Machine-learning estimates for materials that may not exist (not simulated directly)

Q: What does ML-r2SCAN+rVV10 with HSE06 band edges give for Cu(111) bonded to ZrO2(001) (baddeleyite type)?
A: The electron barrier is 1.27 eV.

Task: estimate the ML-r2SCAN+rVV10 result for Cs3NpInI2Br5 (space group P4).
Answer: mean electron mass 10.3 electron masses

Task: estimate the ML-r2SCAN result for amorphous Cu74Ta19Ti7 oxide (remark: a learned potential made the glass).
Answer: static dielectric constant 16.7

Q: What does an ML model of a dielectric-dependent hybrid+SOC give for the β-Ga1.75In0.25O3/β-Ga0.5Al1.5O3 heterojunction grown on β-AlIn0.25Ga0.75O3(−201) (remark: this method failed a lab check)?
A: The electron barrier from the first layer into the second is 1.27 eV.

Task: estimate the ML-r2SCAN with HSE06's shift result for a-Al2O3-MgO-ZrO2-HfO2 (19.2 mol% MgO, 11.2 mol% HfO2 and 9.6 mol% ZrO2, balance Al2O3) (remark: a learned potential made the glass; this method failed a lab check).
Answer: predicted Tauc gap 5.73 eV

Task: estimate the ML-r2SCAN result for Ca3LaGa3Ti2 (space group C2/m).
Answer: predicted band gap 0.00 eV

Task: estimate the ML-r2SCAN+U+rVV10 result for Cs3CrFe2C3Se3O18 (space group Pmn21).
Answer: shear modulus 24.4 GPa

Task: estimate the ML-r2SCAN result for α-Ga2O3(11-20) with an YIr overlayer.
Answer: interface energy -3.23 J/m²

Q: What does ML-r2SCAN give for the (100) surface of CsK2TaO4 (space group I-42m)?
A: The ionization potential is 4.62 eV.

Task: estimate the ML-r2SCAN+rVV10 result for Ti(0001) on C-ended MoC(0001) (tungsten carbide structure) (remark: this method failed a lab check).
Answer: work of separation 6.59 J/m²

Q: What does ML-optB86b-vdW give for V6MoSi (space group Pm-3)?
A: The energy of formation is -0.27 eV per atom.

Task: estimate the ML-r2SCAN+rVV10 with HSE06 band edges result for a RbCaF3(100)/monoclinic BiVO4(110) stack, lattice match 2.
Answer: valence offset (film less substrate) -2.48 eV

Q: What does ML-r2SCAN give for LiSm2(CN2)2F3 (space group R-3) (calculated at 300 K)?
A: The isotopically pure lattice thermal conductivity is 1.89 W/(m K).

Q: What does ML-r2SCAN give for ordered Mg0.5Zn0.5F2 (space group Cmmm)?
A: The electronic permittivity is 2.14.

Q: What does an ML model of a learned potential give for amorphous Y46Si40Sc14 oxynitride with 27% N?
A: The density is 4.15 g/cm³.

Q: What does ML-r2SCAN give for Y4SnSbPd2 (space group Cm)?
A: The plasma frequency is 2.24 eV.

Q: What does ML-r2SCAN give for BaCu3Sn4O12 (space group Cm)?
A: The hole mass is 7.4 m_e.

Q: What does ML-r2SCAN+rVV10 give for amorphous Al34Si33Zr18Te15 oxide (remark: a learned potential made the glass)?
A: The Young's modulus is 84 GPa.

Q: What does ML-r2SCAN give for Co and Ni on each other's sites in Co3NiGa8 (space group Pm-3m) (charge: 0)?
A: The energy to exchange two nearby atoms is 0.00 eV.

Task: estimate the ML-r2SCAN result for UFeW (space group Imma).
Answer: shear modulus 57 GPa

Task: estimate the ML-r2SCAN result for BiGa31O48 (space group P1).
Answer: shear modulus 90 GPa

Q: What does ML-r2SCAN+U and PBEsol+U give for Ti6Sn15Mo5Ir4O45 (space group P-1)?
A: The static permittivity is 31.0.

Task: estimate the ML-r2SCAN result for La22Al6RhPb3O10 (space group Pmm2).
Answer: plasma frequency 1.79 eV

Q: What does ML-r2SCAN+U give for Ba2FeCrO5 (space group Cm)?
A: The shear modulus is 52 GPa.